# Values estimated by a neural network for real and hypothetical materials (not calculations)

ML-r²SCAN+rVV10 run on Ge0.29As0.18Se0.27S0.26 glass (remark: a learned potential made the glass) finished: density = 3.90 g/cm³
ML-r2SCAN run on glassy Hf0.76Ti0.24 (remark: a learned potential made the glass) finished: density = 11.94 g/cm³
ML-r²SCAN+rVV10 run on amorphous Ge28As25Sb20Te27 (remark: a learned potential made the glass) finished: density = 5.52 g/cm³
ML-r²SCAN+rVV10 run on Ge0.11As0.48Te0.41 glass (remark: a learned potential made the glass) finished: density = 5.20 g/cm³
ML-r²SCAN+rVV10 run on Hf0.61Ti0.22La0.17O1.915 glass (remark: a learned potential made the glass) finished: density = 7.75 g/cm³
ML-r²SCAN+rVV10 run on Zn0.57Sn0.2In0.14W0.09O1.45 glass (remark: a learned potential made the glass) finished: density = 6.33 g/cm³
ML-r²SCAN+rVV10 run on Ti0.54Ta0.33Al0.13O2.1 glass (remark: a learned potential made the glass) finished: density = 5.39 g/cm³
ML-r²SCAN+rVV10 run on Ti0.7Zn0.22Nb0.08O1.82 glass (remark: a learned potential made the glass) finished: density = 4.32 g/cm³
ML-r²SCAN+rVV10 run on Ga0.55In0.22Hf0.17Sn0.06O1.615 glass (remark: a learned potential made the glass) finished: density = 6.53 g/cm³
ML-r²SCAN+rVV10 run on amorphous Si53Hf21Nb18P8 oxide (remark: a learned potential made the glass) finished: density = 3.82 g/cm³
ML-r²SCAN+rVV10 run on amorphous Al81B13Lu6 oxide (remark: a learned potential made the glass) finished: density = 3.51 g/cm³
ML-r²SCAN+rVV10 run on Ge0.15Sb0.48Te0.37 glass (remark: a learned potential made the glass) finished: density = 5.90 g/cm³